Machine-learning estimates, not calculations

Pm-3m RbAu(110) on F-43m CuBr(110) by ML-estimated r2SCAN+rVV10 → work of separation per unit area 0.5 J/m2
film of Cu2ZnSnS4 (100) [I-4] on Cs2TeBr6 (100) [Fm-3m] by ML-estimated r2SCAN+rVV10 → work of separation per unit area 0.2 J/m2
Li(110) on Si2N2O(010) (sinoite structure) by ML-estimated r2SCAN+rVV10 (remark: this method failed its lab check) → interface separation energy 2.5 J/m2
film of TiN (100) [Fm-3m] on KN3 (001) [I4/mcm] by ML-estimated r2SCAN+rVV10 (remark: this method failed a lab check: work of separation) → work of separation per unit area 0.6 J/m2
Be (0001) in contact with TaN (110) (rock salt structure) by ML-estimated r2SCAN+rVV10 (remark: this method has passed no lab check, and failed one on pairs that react) → interface separation energy 3.2 J/m2
P63/mmc Ho(10-10) on P63/mmc Tm(10-11) by ML-estimated r2SCAN+rVV10 → work of separation per unit area 2.3 J/m2
R-3m AgInO2(01-12) on Fm-3m CeO2(111) by ML-estimated r2SCAN+rVV10 → work of separation per unit area 1.1 J/m2
film of ZrTe3 (10-1) [P2_1/m] on Ru (10-10) [P6_3/mmc] by ML-estimated r2SCAN+rVV10 → work of separation per unit area 2.5 J/m2
film of ZrCl2 (0001) [R3m] on InP (100) [F-43m] by ML-estimated r2SCAN+rVV10 → work of separation per unit area 0.2 J/m2
film of LuPd (100) [Pm-3m] on InGaO3 (10-12) [P6_3/mmc] by ML-estimated r2SCAN+rVV10 (remark: this method failed a lab check: work of separation) → work of separation per unit area 4.5 J/m2
P42/mnm CrO2(100) on Cmcm TiSi2(010) by ML-estimated r2SCAN+rVV10 → work of separation per unit area 2.8 J/m2
film of CuAl (10-1) [C2/m] on Co2MnSi (211) [Fm-3m] by ML-estimated r2SCAN+rVV10 → work of separation per unit area 3.9 J/m2
C2/m Nb2Se(100) on Pm-3m VIr3(111) by ML-estimated r2SCAN+rVV10 → work of separation per unit area 3.2 J/m2
film of Zr (10-10) [P6_3/mmc] on Ni3Sn4 (100) [C2/m] by ML-estimated r2SCAN+rVV10 → work of separation per unit area 4 J/m2
film of AlTi4N3 (0001) [P6_3/mmc] on V (111) [Im-3m] by ML-estimated r2SCAN+rVV10 → work of separation per unit area 4.1 J/m2
film of WN (0001) [P-6m2] on AlP (111)A [F-43m] by ML-estimated r2SCAN+rVV10 (remark: this method failed a lab check: work of separation) → work of separation per unit area 3.7 J/m2
film of Cr3C (011) [Pnma] on K3OI (100) [Pm-3m] by ML-estimated r2SCAN+rVV10 (remark: this method failed a lab check: work of separation) → work of separation per unit area 2 J/m2
film of Ir (110) [Fm-3m] on Al (100) [Fm-3m] by ML-estimated r2SCAN+rVV10 → work of separation per unit area 5.4 J/m2
P42/mnm MoO2(100) on I4/mcm Ta5Ge3(101) by ML-estimated r2SCAN+rVV10 → work of separation per unit area 3.1 J/m2
Pm-3m TbHg(111) on P-31m Ta2N(0001) by ML-estimated r2SCAN+rVV10 → work of separation per unit area 3.6 J/m2
film of HfN (100) [Fm-3m] on AlGaN2 (010) [Pmc2_1] [wurtzite (10-10)] by ML-estimated r2SCAN+rVV10 (remark: this method failed a lab check: work of separation) → work of separation per unit area 2.6 J/m2
Pm-3n Mo3Ga(111) on Cmcm HfTe5(010) by ML-estimated r2SCAN+rVV10 → work of separation per unit area 1.9 J/m2
film of Ca4Sb2O (001) [I4/mmm] on BaCl2 (100) [Pnma] by ML-estimated r2SCAN+rVV10 → work of separation per unit area 0.6 J/m2
film of ThNi2 (10-10) [P6/mmm] on ZrW2 (110) [Fd-3m] by ML-estimated r2SCAN+rVV10 → work of separation per unit area 5.3 J/m2
film of ThN (100) [Fm-3m] on LaCuOS (001) [P4/nmm] by ML-estimated r2SCAN+rVV10 (remark: this method failed a lab check: work of separation) → work of separation per unit area 2.1 J/m2
film of W (111) [Im-3m] on CaPtF6 (01-12) [R-3] by ML-estimated r2SCAN+rVV10 (remark: this method failed a lab check: work of separation) → work of separation per unit area 3 J/m2
Ni (001) in contact with Si2N2O (010) (sinoite structure) by ML-estimated r2SCAN+rVV10 (remark: this method failed its lab check) → interface separation energy 2.6 J/m2
film of TiAl (110) [P4/mmm] on Mg3Sb2 (01-11) [P-3m1] by ML-estimated r2SCAN+rVV10 (remark: this method failed a lab check: work of separation) → work of separation per unit area 1.3 J/m2
film of Rb2O (100) [Fm-3m] on Li2AgSb (110) [F-43m] by ML-estimated r2SCAN+rVV10 → work of separation per unit area 0.3 J/m2
film of LaCu2 (0001) [P6/mmm] on ThN (111) [Fm-3m] by ML-estimated r2SCAN+rVV10 → work of separation per unit area 2.8 J/m2
I4/mmm MoSi2(001) on Fm-3m Co2FeAl(100) by ML-estimated r2SCAN+rVV10 → work of separation per unit area 4.6 J/m2
P4mm PbTiO3(100) on P-3m1 SrZn2As2(10-11) by ML-estimated r2SCAN+rVV10 → work of separation per unit area 1.2 J/m2